Estimated by a model fitted to DFT

formula & theory & remark & work of separation [J m⁻²] \\
\hline
I-42d AgGaS2(110) on R-3m RbTmO2(10-11) & estimated r2SCAN+rVV10 & - & 0.83 \\
Pm-3n Nb3Sn(100) on R-3m CdCN2(01-12) & estimated r2SCAN+rVV10 & this method failed a lab check: work of separation & 1.8 \\